Machine-learning estimates, not calculations

[ML-estimated HSE06] monoclinic ZrO2, interstitial H atom in the first coordination shell of interstitial Mn: binding energy (positive if they attract) (H_i(+1) + Mn_i(+1) → H_i–Mn_i(+2)) = 0.12 eV
[ML-estimated HSE06] m-HfO2, P on Hf's site next to interstitial H: complex binding energy for total charge +2 = 0.51 eV
[ML-estimated HSE06] bixbyite In2O3, Hf at a site normally held by In immediately neighbouring W occupying one In site: binding energy (positive if they attract) (Fermi level at mid-gap) = -0.91 eV
[surrogate HSE06] HfZrO4 [Pc], first-neighbour pair formed by Ta occupying one Hf site and a single Se atom replacing O, an ordered alloy: binding energy (positive if they attract) (Fermi level at mid-gap) = 0.35 eV